formula & symmetry & method & predicted logarithmic volume derivative of the minimum direct bandgap [eV] \\
\hline
GaNiGd₂O₆ & P2₁/c & ML-r²SCAN+U & -0.39 \\
YbAl3(BO3)4 & R32 & ML-r²SCAN & -2.52 \\
K₃Fr₂H₅ & C2/m & ML-r²SCAN+rVV10 & 0.20 \\
rhodium vanadate & Pnma & ML-r²SCAN+U & -0.49 \\
Sr₅As₂O₂ & Fmmm & ML-r²SCAN+rVV10 & -2.31 \\
W₂Zn₂V₄O₁₅ & I4₁/amd & ML-r²SCAN & 1.27 \\
Au₃Cd₂Li₂Fr₅S₁₃ & C2/c & ML-r²SCAN+rVV10 & 0.62 \\
C₉H₂₀O₄S₂ & P1̄ & ML-r²SCAN & -1.44 \\
Mg₃Sr₂F₁₀ & C2/m & ML-r²SCAN & -6.91 \\
CrRbP₂S₆ & P2/c & ML-r²SCAN+rVV10 & -0.03 \\
Y2HfO5 & P-1 & ML-r²SCAN & -2.26 \\
La3Ce2IrSe6F6 & P1 & ML-r²SCAN & 0.92 \\